Estimates for ideal, clean interfaces

Ti5Al2C3(0001)/c-BN(111)B by ML-predicted r²SCAN+rVV10 (remark: this method failed a lab check: work of separation) -> ideal work of separation (W_sep) 4.06 J/m²
Y2Ti2O7(110)/ZnTe(110) by ML-predicted r²SCAN+rVV10 -> ideal work of separation (W_sep) 0.47 J/m²
MgAu(100)/AlTaO4(010) by ML-predicted r²SCAN+rVV10 (remark: this method failed a lab check: work of separation) -> ideal work of separation (W_sep) 1.68 J/m²
YSi(111)–Al(111) interface by ML-predicted r²SCAN+rVV10 (remark: this method has passed no lab check, and failed one on pairs that react) -> separation work 1.74 J/m²
BaNbO3(110)/BaAg2(011) by ML-predicted r²SCAN+rVV10 -> ideal work of separation (W_sep) 1.15 J/m²
CuAl2(110)/Ni3Si(100) by ML-predicted r²SCAN+rVV10 -> ideal work of separation (W_sep) 4.73 J/m²
Hf-terminated SrHfO3(101)–Pb(001) interface by ML-predicted r²SCAN+rVV10 (remark: this method failed a lab check: a work of adhesion's change between two substrates) -> separation work 0.66 J/m²
Ru(0001)/CsS(010) by ML-predicted r²SCAN+rVV10 (remark: this method failed a lab check: work of separation) -> ideal work of separation (W_sep) 1.28 J/m²
BaSiO3(001)/TlInTe2(211) by ML-predicted r²SCAN+rVV10 -> ideal work of separation (W_sep) 0.41 J/m²
P63/mmc ZrNi3(10-10) on Pm-3m Pd3Sn(110) by ML-predicted r²SCAN+rVV10 -> ideal work of separation (W_sep) 3.48 J/m²
ScNi2(100)/Ag2GeO3(001) by ML-predicted r²SCAN+rVV10 (remark: this method failed a lab check: work of separation) -> ideal work of separation (W_sep) 3.4 J/m²
AuZn(110)/RuAl(100) by ML-predicted r²SCAN+rVV10 -> ideal work of separation (W_sep) 3.82 J/m²